Machine-learning estimates, not calculations

crystal & theory & remark & result \\
\hline
film of ZrMo$_{2}$ (111) (Fd$\bar{3}$m) on MgAg (100) (Pm$\bar{3}$m) & estimated r²SCAN+rVV10 & - & work of separation (WoS) 3.1 J m-2 \\
film of Hf$_{3}$Si$_{2}$ (110) (P4/mbm) on SrTl (110) (Pm$\bar{3}$m) & estimated r²SCAN+rVV10 & - & work of separation (WoS) 2.35 J m-2 \\
film of PrMg (100) (Pm$\bar{3}$m) on LaMg$_{3}$ (100) (Fm$\bar{3}$m) & estimated r²SCAN+rVV10 & - & work of separation (WoS) 1.81 J m-2 \\
Fd-3m Ge(110) on F-43m BeTe(110) & estimated r²SCAN+rVV10 & - & work of separation (WoS) 1.59 J m-2 \\
Fm-3m Au(100) on Pnma Sb2Se3(101) & estimated r²SCAN+rVV10 & this method failed a lab check: work of separation & work of separation (WoS) 0.87 J m-2 \\
film of Zr (10$\bar{1}$0) (P6$_{3}$/mmc) on CuS (0001) (P6$_{3}$/mmc) & estimated r²SCAN+rVV10 & - & work of separation (WoS) 4.11 J m-2 \\
film of Y$_{2}$MoO$_{6}$ (100) (C2/c) on Ca$_{3}$Ti$_{2}$O$_{7}$ (100) (Cmc2$_{1}$) & estimated r²SCAN+rVV10 & - & work of separation (WoS) 1.35 J m-2 \\
film of Ta$_{2}$Se (001) (P4/nmm) on TiC (100) (Fm$\bar{3}$m) & estimated r²SCAN+rVV10 & - & work of separation (WoS) 0.52 J m-2 \\
film of SrNb$_{4}$O$_{6}$ (001) (P4/mmm) on NbC (100) (Fm$\bar{3}$m) & estimated r²SCAN+rVV10 & - & work of separation (WoS) 1.25 J m-2 \\
film of ZnAl$_{2}$O$_{4}$ (110) (Fd$\bar{3}$m) on AlP (110) (F$\bar{4}$3m) & estimated r²SCAN+rVV10 & - & work of separation (WoS) 1.8 J m-2 \\
film of NiSb (0001) (P6$_{3}$/mmc) on La$_{2}$O$_{3}$ (01$\bar{1}$1) (P$\bar{3}$m1) & estimated r²SCAN+rVV10 & this method failed a lab check: work of separation & work of separation (WoS) 1.86 J m-2 \\
Im-3m Cr(100) on Im-3m W(110) & estimated r²SCAN+rVV10 & - & work of separation (WoS) 3.97 J m-2 \\
P63/mmc Ta4AlC3(0001) on Fd-3m YIr2(111) & estimated r²SCAN+rVV10 & - & work of separation (WoS) 4.41 J m-2 \\
Cd(0001) on Al2O3(01−12) (corundum structure) & estimated r²SCAN+rVV10 & this method failed a lab check: a work of adhesion's change between two substrates & interfacial cleavage energy 0.56 J m-2 \\
film of ZrSe$_{2}$ (0001) (P$\bar{3}$m1) on CaMg$_{2}$As$_{2}$ (10$\bar{1}$1) (P$\bar{3}$m1) & estimated r²SCAN+rVV10 & - & work of separation (WoS) 0.46 J m-2 \\
film of LaCd (100) (Pm$\bar{3}$m) on TaN (11$\bar{2}$0) (P$\bar{6}$2m) & estimated r²SCAN+rVV10 & - & work of separation (WoS) 3.14 J m-2 \\
film of TaSb$_{2}$ (10$\bar{1}$) (C2/m) on PtSe$_{2}$ (0001) (P$\bar{3}$m1) & estimated r²SCAN+rVV10 & - & work of separation (WoS) 0.42 J m-2 \\
Cr (110)–ZnAl$_{2}$O$_{4}$ (001) interface & estimated r²SCAN+rVV10 & this method failed a lab check: a work of adhesion's change between two substrates & interfacial cleavage energy 1.58 J m-2 \\
film of GeO$_{2}$ (110) (P4$_{2}$/mnm) on ZrCl$_{2}$ (0001) (R3m) & estimated r²SCAN+rVV10 & - & work of separation (WoS) 0.39 J m-2 \\
film of Cr$_{2}$AlC (0001) (P6$_{3}$/mmc) on NbIr$_{3}$ (110) (Pm$\bar{3}$m) & estimated r²SCAN+rVV10 & - & work of separation (WoS) 5.58 J m-2 \\
Pm-3m SrMg(100) on F-43m ScPtSb(100) & estimated r²SCAN+rVV10 & this method failed a lab check: work of separation & work of separation (WoS) 1.74 J m-2 \\
F-43m GaSb(111)A on Pnma GeS(100) & estimated r²SCAN+rVV10 & - & work of separation (WoS) 0.43 J m-2 \\
Pm-3m TbMg(100) on Fm-3m DyH2(111) & estimated r²SCAN+rVV10 & - & work of separation (WoS) 1.5 J m-2 \\
Hf (0001)–Li$_{3}$PO$_{4}$ (110) interface & estimated r²SCAN+rVV10 & this method failed a lab check: a work of adhesion's change between two substrates & interfacial cleavage energy 0.85 J m-2 \\